crystal & method & remark & predicted optical gap E_opt from Tauc extrapolation [eV] \\
\hline
amorphous B46Nb28Hf20Fe6 oxide & ML-r2SCAN with HSE06's shift & a learned potential made the glass; this method failed a lab check & 4.43 \\